Surrogate-model predictions

According to ML-r2SCAN+rVV10, a tetragonal Ta3B2(100)/tetragonal WSi2(001) stack has an ideal work of separation of 4.8 J m-2. According to ML-r2SCAN+rVV10, a trigonal Sc2C(0001)/bcc Cr(110) stack has an ideal work of separation of 2.8 J m-2.